All results below come from a machine-learned surrogate that estimates what the named method would give; none is a calculation or measurement. Some random noise has been added.

The predicted binding energy (positive if they attract) (between neutral defects) for the boron interstitial adjacent to a carbon atom occupying an oxygen lattice site in monoclinic hafnium oxide (P21/c), using ML-estimated HSE06, is about 5.88 eV.
When a Ba–Mg defect pair (Ba_Zr–Mg_Zr) in ZrSiO4 (I4_1/amd, #141) is treated with ML-estimated HSE06, the E_b (positive means attraction) for neutral defects is about 0.3 eV.
For As on B's site next to Co on B's site in BN (F-43m), the ML-estimated HSE06 pairing energy for neutral defects (energy released on pairing) is 1.34 eV.
When a nearest-neighbor Ag_i–Li_i pair in cubic CaF2 is treated with ML-estimated HSE06, the pairing energy for neutral defects (positive = bound) is 0.9 eV.
For reference, the ML-estimated HSE06 binding energy (positive if they attract) (between neutral defects) for a pair made of tantalum in an interstitial position and a substitutional gallium impurity at the aluminum site in wurtzite AlN (P63mc) is about 0.62 eV.
Turning to a defect pair in 1L-WS2 with the Ba-on-W substitution next to one Cl atom adsorbed on the sheet, the ML-estimated HSE06 binding energy (separated minus paired, all defects neutral) amounts to 4.3 eV.
For a C$_{i}$-Au$_{La}$ pair in rhombohedral LAO (R-3c), we find the ML-estimated HSE06 pair binding energy (neutral pair from neutral constituents, positive = bound) to be 3.6 eV.
The ML-estimated HSE06 data give the binding energy E$_b$ (positive means attraction) for neutral defects for the N$_{i}$–Pd$_{i}$ pair in rutile SnO$_2$ (P4$_2$/mnm) as 2.8 eV.
The E_bind (positive if bound) for neutral pair from neutral constituents obtained with ML-estimated HSE06 for Ca on Ti's site next to Fe on Ti's site in anatase TiO2 (I41/amd) is 0.2 eV.
The entry for a defect pair of an O vacancy and vanadium substituting for In in bixbyite In2O3 (Ia-3) records the ML-estimated HSE06 binding energy E_b (neutral defects, > 0 is attractive) as -0.26 eV.
With the ML-estimated HSE06 functional, the pairing energy (energy cost of separating the pair) for neutral pair from neutral constituents for C on N's site next to interstitial N in wurtzite AlN (P63mc) works out to 3.9 eV.
